## WMoO6 (space group P42mc)
ML-HSE06 hybrid DFT results
estimated energy gap: 2.24 eV

## cubic Na1 O12 Ra4 Sb3 (space group Im-3m, No. 229)
ML-HSE06 hybrid DFT results
estimated energy gap: 3.37 eV

## orthorhombic Al1 F3 H2 Rb2 (space group Cmmm, No. 65)
ML-HSE06 hybrid DFT results
estimated energy gap: 6.12 eV

## rhombohedral Ag8 Dy7 O16 Ti1 (space group R-3m, No. 166)
ML-HSE06 hybrid DFT results
remark: 4f levels left out
estimated energy gap: 1.50 eV

## orthorhombic ordered Cs0.25Na0.75Br (space group Cmmm, No. 65)
ML-HSE06 hybrid DFT results
estimated energy gap: 5.27 eV

## monoclinic Ag1 Ba8 P5 (space group P21/m, No. 11)
ML-HSE06 with spin-orbit coupling results
estimated energy gap: 0.89 eV

## monoclinic Al21 As7 S22 Si1 (space group C2, No. 5)
ML-HSE06 hybrid DFT results
estimated energy gap: 1.81 eV

## monoclinic ordered Rb0.2Na0.8Br (space group C2/m, No. 12)
ML-HSE06 hybrid DFT results
estimated energy gap: 5.35 eV

## monoclinic K2 O7 P2 Sr1 (space group P21/c, No. 14)
ML-HSE06 hybrid DFT results
estimated energy gap: 6.81 eV

## cubic F6 Sc1 U1 (space group Fm-3m, No. 225)
ML-HSE06 hybrid DFT results
estimated energy gap: 2.39 eV

## monoclinic C14H12S6 (space group C2/c, No. 15)
ML-HSE06 hybrid DFT results
estimated energy gap: 2.87 eV

## orthorhombic Mo17 Pt1 S36 (space group Amm2, No. 38)
ML-HSE06+D3 results
estimated energy gap: 0.43 eV